Machine-learning estimates, not calculations

hexagonal lanthanum oxide (P-3m1), La vacancy defect paired with a Sn atom occupying a La lattice site
functional: ML-HSE06
binding energy of the complex (isolated defects minus complex) for Sn(La)[1+] + Vac(La)[0] ⇌ (Sn(La)–Vac(La))[1+]: 0.53 eV

wurtzite GaN (P63mc), Y on Ga's site next to a vacancy of N
functional: ML-HSE06
binding energy of the complex (isolated defects minus complex) for Y(Ga)[0] + Vac(N)[1-] ⇌ (Y(Ga)–Vac(N))[1-]: 0.94 eV

4H-SiC (P63mc), Ni on C's site next to interstitial Mn
functional: surrogate HSE06
binding energy of the complex (isolated defects minus complex) for p-type limit, EF = Ev: -0.04 eV

monoclinic zirconia (P2_1/c), N interstitial defect paired with a B atom occupying a Zr lattice site
functional: surrogate HSE06
binding energy of the complex (isolated defects minus complex) for neutral defects: 3.4 eV

monoclinic hafnium oxide, vanadium interstitial defect paired with an Y atom occupying a Hf lattice site
functional: ML-predicted HSE06
binding energy of the complex (isolated defects minus complex) for EF = Ev + Eg/2: 0.7 eV

HfSiO4 (I41/amd), interstitial Cu next to interstitial Na
functional: ML-predicted HSE06
binding energy of the complex (isolated defects minus complex) for neutral defects: 2.64 eV

2H-tungsten disulfide, K atom occupying a W lattice site paired with a Cd atom occupying a W lattice site
functional: estimated HSE06
binding energy of the complex (isolated defects minus complex) for Cd(W)[0] + K(W)[1+] ⇌ (Cd(W)–K(W))[1+]: 1.75 eV

low quartz (silica), K interstitial defect paired with an O vacancy defect
functional: estimated HSE06
binding energy of the complex (isolated defects minus complex) for Vac(O)[0] + K(i)[1+] ⇌ (Vac(O)–K(i))[1+]: 0.15 eV

beta-gallium oxide (C2/m), H interstitial defect paired with a Nb atom occupying a Ga lattice site
functional: ML-estimated HSE06
binding energy of the complex (isolated defects minus complex) for Nb(Ga)[1+] + H(i)[1+] ⇌ (Nb(Ga)–H(i))[2+]: -0.36 eV

diamond-cubic germanium, Fe interstitial defect paired with substitutional Pt
functional: surrogate HSE06
binding energy of the complex (isolated defects minus complex) for Pt(Ge)[1-] + Fe(i)[0] ⇌ (Pt(Ge)–Fe(i))[1-]: 0.85 eV

anatase titanium dioxide, Zr atom occupying a Ti lattice site paired with a Zn atom occupying a Ti lattice site
functional: ML-HSE06
binding energy of the complex (isolated defects minus complex) for Zn(Ti)[1+] + Zr(Ti)[0] ⇌ (Zn(Ti)–Zr(Ti))[1+]: 0.11 eV

alpha-quartz germanium dioxide (P3_121), H interstitial defect paired with a Be interstitial defect
functional: ML-predicted HSE06
binding energy of the complex (isolated defects minus complex) for Be(i)[2+] + H(i)[1+] ⇌ (Be(i)–H(i))[3+]: -1.13 eV

h-boron nitride (P6_3/mmc), P atom occupying a B lattice site paired with a B antisite on the N site
functional: estimated HSE06
binding energy of the complex (isolated defects minus complex) for B(N)[2-] + P(B)[0] ⇌ (B(N)–P(B))[2-]: 2.79 eV

θ-alumina (C2/m), Sr atom occupying an Al lattice site paired with a Be atom occupying an Al lattice site
functional: ML-predicted HSE06
binding energy of the complex (isolated defects minus complex) for Be(Al)[0] + Sr(Al)[0] ⇌ (Be(Al)–Sr(Al))[0]: 1.29 eV

zincblende indium phosphide (F-43m), S atom occupying a P lattice site paired with a Li atom occupying an In lattice site
functional: estimated HSE06
binding energy of the complex (isolated defects minus complex) for neutral defects: 2 eV

2H-molybdenum disulfide, N interstitial defect paired with an O atom occupying a S lattice site
functional: ML-HSE06
binding energy of the complex (isolated defects minus complex) for O(S)[0] + N(i)[1+] ⇌ (O(S)–N(i))[1+]: 0.61 eV

cubic gallium arsenide, Te atom occupying an As lattice site paired with a Cd atom occupying a Ga lattice site
functional: surrogate HSE06
binding energy of the complex (isolated defects minus complex) for n-type limit, EF = Ec: 0.43 eV

CuAu-I ordered In0.5Ga0.5As, Na interstitial defect paired with a P atom occupying an As lattice site, ordered alloy structure
functional: surrogate HSE06
binding energy of the complex (isolated defects minus complex) for neutral defects: -0.04 eV

cubic carbon (Fd-3m), Fe interstitial defect paired with substitutional P
functional: surrogate HSE06
binding energy of the complex (isolated defects minus complex) for P(C)[1+] + Fe(i)[0] ⇌ (P(C)–Fe(i))[1+]: 0.28 eV

HfZrO4 (Pc), Na on Zr's site next to Sc on Zr's site, an ordered alloy
functional: surrogate HSE06
binding energy of the complex (isolated defects minus complex) for neutral defects: 0.87 eV

rhombohedral LaAlO3 (R-3c), Nb on Al's site next to O on La's site
functional: surrogate HSE06
binding energy of the complex (isolated defects minus complex) for p-type limit, EF = Ev: -0.08 eV

3C-gallium phosphide, Mn atom occupying a Ga lattice site paired with a La atom occupying a Ga lattice site
functional: ML-predicted HSE06
binding energy of the complex (isolated defects minus complex) for La(Ga)[0] + Mn(Ga)[0] ⇌ (La(Ga)–Mn(Ga))[0]: 0.25 eV

c-silicon, Li interstitial defect paired with substitutional Se
functional: ML-estimated HSE06
binding energy of the complex (isolated defects minus complex) for Se(Si)[0] + Li(i)[1+] ⇌ (Se(Si)–Li(i))[1+]: 0.49 eV

monoclinic IGZO (P2/m), Sc atom occupying an In lattice site paired with a Na atom occupying a Zn lattice site, ordered alloy structure
functional: ML-predicted HSE06
binding energy of the complex (isolated defects minus complex) for n-type limit, EF = Ec: 0.05 eV

wurtzite AlN (P63mc), In on Al's site next to Mo on Al's site
functional: ML-estimated HSE06
binding energy of the complex (isolated defects minus complex) for In(Al)[0] + Mo(Al)[1-] ⇌ (In(Al)–Mo(Al))[1-]: 0.1 eV

CaF2 (Fm-3m), O on F's site next to a vacancy of F
functional: ML-HSE06
binding energy of the complex (isolated defects minus complex) for O(F)[1+] + Vac(F)[1+] ⇌ (O(F)–Vac(F))[2+]: -0.31 eV

romarchite (tin monoxide), N atom occupying an O lattice site paired with a Ba atom occupying a Sn lattice site
functional: ML-HSE06
binding energy of the complex (isolated defects minus complex) for neutral defects: 0.16 eV